Approximate values from a learned model for materials that may not exist (not first-principles results):

crystal  space group  system  method  remark  result
Ca2SnF8  C2/m  -  ML-DFT-HSE06  -  normal-incidence reflectance below the band gap 0.033
Ba2Al3Ge2  C2/m  -  ML-DFT-r2SCAN  -  interband contribution to ε_2 at 0.5 eV 20
Zr10RhSiCa4  I422  -  ML-DFT-r2SCAN  -  interband contribution to ε_2 at 1.25 eV 32
K2AgAlP2  P-1  -  ML-r2SCAN+rVV10  -  gap to the next-higher conduction band 0.4 eV
Ti2MnGa2NiC2  R3m  -  ML-DFT-r2SCAN  -  bulk/shear modulus ratio 1.6
TlCrGeS3  P21/m  Zn on Ge's site, in the growth that favours it most  ML-r2SCAN with HSE06 band edges  further charges may be stable  defect formation energy ΔH_D,q (q = +1, E_F = E_V) 0.9 eV
In0.1875Ga0.8125P/AlAs on AlSb(001)  -  -  ML-HSE06 + SOC  -  estimated band gap of the second layer 0.9 eV
BaCa(SeO4)2  P-3  -  ML-DFT-r2SCAN  -  vibrational free energy at 600 K -71 meV atom⁻¹